ML-r²SCAN predicts that ZnCo4Se8 (space group F-43m) has an estimated bandgap energy of 0.00 eV.
ML-r²SCAN gives Ni2GaSi (space group Pmmn) an estimated bandgap energy of 0.00 eV.
ML-BEEF-vdW gives Cu5Cd3 (space group P4/mmm) an estimated bandgap energy of 0.00 eV.
ML-r²SCAN+rVV10 predicts that C12H14O10 (space group P-1) has an estimated bandgap energy of 3.48 eV.
ML-r²SCAN predicts that Sb2Ru3 (space group C2/m) has an estimated bandgap energy of 0.00 eV.
ML-r²SCAN gives Ba4InGe (space group P-1) an estimated bandgap energy of 0.00 eV.
ML-r²SCAN gives Mg4HgS5 (space group I4/m) an estimated bandgap energy of 0.99 eV.
ML-r²SCAN predicts that Mg4Ir7Ge6 (space group Im-3m) has an estimated bandgap energy of 0.00 eV.
ML-r²SCAN predicts that GdFe3Se12O27 (space group R3m) has an estimated bandgap energy of 0.73 eV.
ML-r²SCAN predicts that MgZr2Ir2 (space group Pnc2) has an estimated bandgap energy of 0.00 eV.
ML-r²SCAN gives Rh2Zn2Ge (space group P4/mbm) an estimated bandgap energy of 0.00 eV.
ML-rev-vdW-DF2 predicts that Tl2GeTe4 (space group P21/c) has an estimated bandgap energy of 0.49 eV.